Q: What does ML-r2SCAN give for trigonal HfBaB2 (P-3m1)?
A: The volume per atom is 19.6 Å³/atom.

Q: What does ML-r2SCAN give for monoclinic Cu6Zn5Ga (P2/m)?
A: The D(EF) with spin-orbit interaction is 0.230 per eV per atom.